Machine-learning estimates, not calculations

- baddeleyite-type HfO2, N_O-Co_i complex: ML-HSE06 binding energy for E_F pinned at the conduction band's bottom 0.1 eV
- zinc-blende SiC, B_Si-Cl_i complex: ML-estimated HSE06 stabilization energy of the pair in B_Si(0) + Cl_i(+1) → B_Si–Cl_i(+1) 1.74 eV
- c-silicon, substitutional Te impurity neighboring a vanadium interstitial defect: ML-predicted hybrid DFT (HSE06) E_bind (energy released on pairing) for Te_Si^{•} + vanadium_i^{•} -> (Te_Si-vanadium_i)^{••} 0.34 eV